Surrogate-model predictions.

Within ML-r²SCAN+rVV10, the (100) surface of CaMnTe2 (Pnma, No. 62) is found to have a surface formation energy of 0.54 J/m^2.